Task: estimate the ML-r2SCAN+U result for tetragonal FeCr$_{2}$Ta$_{2}$ScCa$_{5}$O$_{16}$ (I4/m, No. 87).
Answer: d(log moment)/d(log volume) 0.14

Task: estimate the ML-r2SCAN+U result for monoclinic Cu$_{6}$O$_{13}$ (Cm, No. 8).
Answer: d(log moment)/d(log volume) 0.20

Q: What does ML-r2SCAN+U give for Pb2La2CoAlO8 (Pm)?
A: The d(log moment)/d(log volume) is 0.26.

Task: estimate the ML-r2SCAN+U result for rhombohedral FeInSr$_{3}$O$_{6}$ (R$\bar{3}$c, No. 167).
Answer: d(log moment)/d(log volume) 0.05

Task: estimate the ML-r2SCAN+U result for triclinic NiTl$_{3}$Mn$_{3}$GeAs$_{12}$O$_{38}$ (P$\bar{1}$, No. 2).
Answer: d(log moment)/d(log volume) 0.01

Q: What does ML-r2SCAN+U give for monoclinic Zr$_{3}$Mn$_{2}$O$_{8}$ (C2/m, No. 12)?
A: The d(log moment)/d(log volume) is 0.08.

Task: estimate the ML-r2SCAN result for trigonal Sr$_{2}$CuSi$_{2}$Au$_{6}$ (P3m1, No. 156).
Answer: d(log moment)/d(log volume) 0.68

Q: What does ML-r2SCAN give for orthorhombic Co$_{3}$Cr (Pmmm, No. 47)?
A: The d(log moment)/d(log volume) is 1.83.

Q: What does ML-r2SCAN+U give for monoclinic CoLa$_{2}$F$_{8}$ (C2/m, No. 12)?
A: The d(log moment)/d(log volume) is -0.02.

Task: estimate the ML-r2SCAN+rVV10 result for V2MoSe4Te2 (P3m1).
Answer: d(log moment)/d(log volume) 0.53

Q: What does ML-r2SCAN give for orthorhombic MnSc$_{2}$N$_{3}$ (Immm, No. 71)?
A: The d(log moment)/d(log volume) is 0.62.

Task: estimate the ML-r2SCAN result for tetragonal W$_{2}$VTa$_{3}$ (P4/mmm, No. 123).
Answer: d(log moment)/d(log volume) 3.52

Q: What does ML-r2SCAN give for tetragonal Zn$_{2}$VY$_{5}$Ca$_{2}$ (P4/mmm, No. 123)?
A: The d(log moment)/d(log volume) is 0.50.

Task: estimate the ML-r2SCAN+U result for trigonal Pd$_{8}$Ni$_{3}$MnF$_{24}$ (P$\bar{3}$m1, No. 164).
Answer: d(log moment)/d(log volume) 0.05

Task: estimate the ML-r2SCAN+U result for triclinic Fe$_{5}$Te$_{9}$ (P$\bar{1}$, No. 2).
Answer: d(log moment)/d(log volume) 0.73

Q: What does ML-r2SCAN+U give for monoclinic NVO$_{5}$ (C2/c, No. 15)?
A: The d(log moment)/d(log volume) is 0.04.

Task: estimate the ML-r2SCAN result for tetragonal RuCo$_{2}$Ca$_{3}$ (P4/mmm, No. 123).
Answer: d(log moment)/d(log volume) 0.57

Task: estimate the ML-r2SCAN result for tetragonal Ni$_{9}$CoZn$_{2}$ (P4/mmm, No. 123).
Answer: d(log moment)/d(log volume) 0.69

Task: estimate the ML-r2SCAN result for triclinic MoSe (P$\bar{1}$, No. 2).
Answer: d(log moment)/d(log volume) 2.39

Task: estimate the ML-r2SCAN result for EuAu5As3 (Cmcm).
Answer: d(log moment)/d(log volume) -0.02

Task: estimate the ML-r2SCAN result for MnIn6 (Cmcm).
Answer: d(log moment)/d(log volume) 0.82

Q: What does ML-r2SCAN give for tetragonal Ga$_{2}$PtCoFe$_{2}$Zr$_{2}$ (P$\bar{4}$m2, No. 115)?
A: The d(log moment)/d(log volume) is 1.93.

Task: estimate the ML-r2SCAN result for orthorhombic Co$_{2}$Al$_{3}$Sc$_{2}$ (Cmmm, No. 65).
Answer: d(log moment)/d(log volume) 3.08

Task: estimate the ML-r2SCAN+U result for tetragonal GaFePO$_{4}$ (P4$_{1}$22, No. 91).
Answer: d(log moment)/d(log volume) 0.05

Task: estimate the ML-r2SCAN result for VPt9N2 (P4/mmm).
Answer: d(log moment)/d(log volume) 2.25

Q: What does ML-r2SCAN give for CuPtF6 (P-1)?
A: The d(log moment)/d(log volume) is -0.02.

Task: estimate the ML-r2SCAN result for orthorhombic Sn$_{3}$Ni$_{2}$Fe$_{3}$ (Immm, No. 71).
Answer: d(log moment)/d(log volume) 0.79

Q: What does ML-r2SCAN+rVV10 give for monoclinic Hg$_{2}$MnMgTe$_{4}$ (Pm, No. 6)?
A: The d(log moment)/d(log volume) is 0.12.

Q: What does ML-r2SCAN+U give for cubic MoMnBa$_{2}$O$_{6}$ (Fm$\bar{3}$m, No. 225)?
A: The d(log moment)/d(log volume) is 0.10.

Task: estimate the ML-r2SCAN result for monoclinic Zn$_{2}$CuY$_{8}$ (C2/m, No. 12).
Answer: d(log moment)/d(log volume) 1.41

Q: What does ML-r2SCAN+U+rVV10 give for monoclinic VMgKBr$_{6}$ (C2/c, No. 15)?
A: The d(log moment)/d(log volume) is 0.07.

Q: What does ML-r2SCAN give for hexagonal Y$_{4}$FeS$_{8}$ (P6$_{3}$/mmc, No. 194)?
A: The d(log moment)/d(log volume) is 0.21.